SbP (Cmc21)
functional: ML-r2SCAN
r2SCAN-calculated ε_inf: 16.8

MgCd₂HgS₄ (I4̄)
functional: ML-HSE06
high-frequency dielectric constant: 5.18

BaSrMnSe₃ (Pnma)
functional: ML-r²SCAN+rVV10 and HSE06
high-frequency dielectric constant: 5.28

Na₁₇Fe₅O₁₆ (Cm)
functional: ML-HSE06
high-frequency dielectric constant: 2.87

RaIn₄Se₇ (Pc)
functional: ML-r²SCAN and r²SCAN+rVV10
high-frequency dielectric constant: 6.14

BiGaCo2S6 (P21/m)
functional: ML-r²SCAN and PBEsol+U
high-frequency dielectric constant: 15.9

Na₂Mg(PO₄)F (Pnma)
functional: ML-r2SCAN
high-frequency dielectric constant: 2.29

C11H12N4O (C2/c)
functional: ML-r2SCAN
r2SCAN-calculated ε_inf: 2.95

Li5BrCl4 (R-3m)
functional: ML-r2SCAN
r2SCAN-calculated ε_inf: 2.90

KNa2BO3 (Pmmn)
functional: ML-r²SCANh
high-frequency dielectric constant: 2.33

GaRuO₄ (P2₁/c)
functional: ML-r2SCAN
high-frequency dielectric constant: 10.6

V₂MoO₈ (C2/m)
functional: ML-HSE06
high-frequency dielectric constant: 6.27